Machine-learning estimates, not calculations

surrogate HSE06 run on ferroelectric orthorhombic HfO2, iron-for-hafnium substitution neighboring a tungsten-for-hafnium substitution (remark: shallow levels aren't counted) finished: (3+/2+) charge transition level below the CBM = 5.55 eV
surrogate r2SCAN run on 4H-SiC, V(C)-mediated Zr(C) diffusion, net charge +4 finished: migration barrier = 5.02 eV